Q: What does ML-r2SCAN+rVV10 give for As2P2O6 (Pc) (remark: without LO-TO splitting)?
A: The top optical phonon is 1123 cm-1.

Q: What does ML-r2SCAN meta-GGA give for triclinic La2CrO2S2 (P-1) (remark: without LO-TO splitting)?
A: The top optical phonon is 510 cm-1.

Task: estimate the ML-r2SCAN meta-GGA result for copper oxyselenite-II (remark: without LO-TO splitting).
Answer: top optical phonon 813 cm-1

Q: What does ML-r2SCAN meta-GGA give for Ho2BiRuO8 (C2) (remark: without LO-TO splitting)?
A: The top optical phonon is 729 cm-1.

Q: What does ML-r2SCAN+rVV10 give for triclinic H25C29N3O8 (P-1) (remark: without LO-TO splitting)?
A: The top optical phonon is 3400 cm-1.

Task: estimate the ML-r2SCAN meta-GGA result for C10H10AgN3O5 (P-1) (remark: without LO-TO splitting).
Answer: top optical phonon 3388 cm-1

Q: What does ML-HSE06 hybrid DFT give for Li2O2 (P63/mmc) (remark: without LO-TO splitting)?
A: The top optical phonon is 885 cm-1.

Task: estimate the ML-r2SCAN meta-GGA result for Y3Ho2CuSeO8 (P-1) (remark: without LO-TO splitting).
Answer: top optical phonon 611 cm-1

Q: What does ML-r2SCAN meta-GGA give for monoclinic AgCuGeSiS4 (Pc) (remark: without LO-TO splitting)?
A: The top optical phonon is 517 cm-1.

Task: estimate the ML-r2SCAN+U result for monoclinic zinc metavanadate (C2/m) (remark: without LO-TO splitting).
Answer: top optical phonon 953 cm-1

Task: estimate the ML-r2SCAN meta-GGA result for BiAuS2 (P21/c) (remark: without LO-TO splitting).
Answer: top optical phonon 332 cm-1

Task: estimate the ML-r2SCAN meta-GGA result for triclinic NaScCdAg3F9 (P-1) (remark: without LO-TO splitting).
Answer: top optical phonon 497 cm-1

Task: estimate the ML-r2SCAN meta-GGA result for tetragonal KLiSn2Te3 (P4/nmm) (remark: without LO-TO splitting).
Answer: top optical phonon 297 cm-1

Task: estimate the ML-r2SCAN+rVV10 result for triclinic Sr12SnPb3Se4S12 (P-1) (remark: without LO-TO splitting).
Answer: top optical phonon 251 cm-1

Q: What does ML-r2SCAN meta-GGA give for rhombohedral BFO (R3c) (remark: without LO-TO splitting)?
A: The top optical phonon is 663 cm-1.

Task: estimate the ML-HSE06 hybrid DFT result for monoclinic Co4Zr3TiO12 (Pm) (remark: without LO-TO splitting).
Answer: top optical phonon 744 cm-1